Note: every value here is a machine-learned estimate of the named method's result; none was calculated or measured. Some random noise has been added.

For reference, the surrogate HSE pair stabilization energy (energy saved by combining two neutral defects into a neutral complex) for single-layer MoSe$_2$ with one nickel atom in place of a host Mo atom sitting right next to an extra gold atom on the monolayer is 1.4 eV.
Based on surrogate HSE, the binding energy of the complex (> 0 is attractive) for neutral defects for niobium at the zirconium position neighboring a vanadium interstitial defect in monoclinic zirconium dioxide is estimated at about 0.6 eV.
Note that the surrogate HSE E_bind (neutral pair from neutral constituents, isolated defects minus complex) for a defect pair of Sb on the Te site and the Mn interstitial in zinc-blende cadmium telluride is 2.1 eV.
We report the surrogate HSE pair binding energy (energy cost of separating the pair) for neutral defects for a B interstitial next to a B-on-Y substitution (Bᵢ–B_Y) in C-type Y₂O₃ as about 3.7 eV.
Entry for the Cl-B pair (Cl_As–B_i) in zinc-blende AlAs (F-43m, No. 216): surrogate HSE E_bind (neutral pair from neutral constituents, positive = bound) = about 2.1 eV.
The entry for the carbon-chlorine pair (CCd–ClTe) in zinc-blende cadmium telluride records the surrogate HSE binding energy of the complex (energy cost of separating the pair) for neutral defects as about 0.7 eV.
For a system consisting of hydrogen on the arsenic site neighboring silver in an interstitial position in zinc-blende boron arsenide, the surrogate HSE binding energy (positive if they attract) (between neutral defects) is 4.6 eV.
For reference, the surrogate HSE binding energy (positive if they attract) (between neutral defects) for a vacancy of Ti next to interstitial Cl in rutile TiO2 (P42/mnm) is 5.4 eV.
The surrogate HSE result for the pairing energy (positive if bound) for neutral defects of a Si$_{Ge}$-V$_{Ge}$ pair in tetragonal GeO$_{2}$ is 0.56 eV.
The surrogate HSE pair binding energy (energy cost of separating the pair) for neutral defects for an interstitial Ag atom next to Li substituting for Sr (Ag_{i}–Li_{Sr}) in tetragonal TiSrO3 (I4/mcm, No. 140) is 5.1 eV.
Here the binding energy (neutral defects, positive = bound) for the Ga-Se pair (Ga_Y–Se_O) in cubic yttria (Ia-3) is given by surrogate HSE as about 1.6 eV.
The surrogate HSE number for the E$_{b}$ for neutral defects (> 0 is attractive) of a pair made of H at an interstitial site and S-site N (H$_\text{i}$–N$_\text{S}$) in molybdenite (molybdenum disulphide) (P6$_{3}$/mmc) is 2.8 eV.
The surrogate HSE functional places the binding energy (energy cost of separating the pair) for neutral defects for P on S's site next to interstitial N in zinc-blende ZnS (F-43m) at about 2.72 eV.
In the case of the Pt-Mn pair (Pt_i–Mn_i) in zinc telluride (F-43m, #216), the binding energy (positive if they attract) (between neutral defects) from surrogate HSE is about 1.41 eV.
Density functional theory with surrogate HSE puts the pairing energy for neutral pair from neutral constituents (energy cost of separating the pair) for a nearest-neighbor Fe_Ga–Sb_As pair in zinc-blende gallium monoarsenide at 0.01 eV.
The short answer is that the surrogate HSE Eb (> 0 is attractive) for neutral pair from neutral constituents for the Moᵢ–Br_F center in fluorite CaF₂ is -0.1 eV.
Surrogate HSE puts the binding energy (positive if they attract) (between neutral defects) for a palladium interstitial next to a sodium interstitial (Pd_i–Na_i) in corundum (Al2O3) at 1.40 eV.
Turning to interstitial Fe next to interstitial Pd in cubic Y2O3 (Ia-3), the surrogate HSE binding energy E_b (> 0 is attractive) for neutral pair from neutral constituents amounts to about 1.6 eV.
